Surrogate-model predictions for possibly hypothetical materials (not simulated directly):

- Rb2ScAlSe4 (rubidium scandium aluminum selenide) (space group Pmn21): ML-r2SCAN+rVV10 zero-point vibrational energy 27.2 meV atom⁻¹
- LuMoO4Cl (space group P-1): ML-r2SCAN zero-point vibrational energy 62.5 meV atom⁻¹
- Sr5PbSe6 (space group C2/m): ML-r2SCAN+rVV10 zero-point vibrational energy 20.8 meV atom⁻¹
- Ca3AlAs3 (calcium aluminum arsenide) (space group Pnma): ML-r2SCAN zero-point vibrational energy 32.3 meV atom⁻¹
- BaSrZnP2 (space group Cmc21): ML-r2SCAN+rVV10 zero-point vibrational energy 28.8 meV atom⁻¹
- NiTi8O18 (nickel titanium oxide) (space group C2/m): ML-r2SCAN zero-point vibrational energy 73.8 meV atom⁻¹
- BiGaSe3 (bismuth gallium selenide) (space group R3m): ML-r2SCAN+rVV10 zero-point vibrational energy 23.3 meV atom⁻¹
- Ca2AlOsO6 (calcium aluminum osmium oxide) (space group P21/c): ML-r2SCAN+U zero-point vibrational energy 69.1 meV atom⁻¹
- Sc3P (scandium phosphide) (space group Cmcm): ML-r2SCAN zero-point vibrational energy 38.1 meV atom⁻¹
- SrPt(GaO3)2 (space group R-3): ML-r2SCAN zero-point vibrational energy 67.4 meV atom⁻¹
- Sc2GeS (space group I41/amd): ML-r2SCAN zero-point vibrational energy 38.1 meV atom⁻¹
- InGaAl2Sb4 (space group P-42m): ML-r2SCAN+rVV10 zero-point vibrational energy 30.6 meV atom⁻¹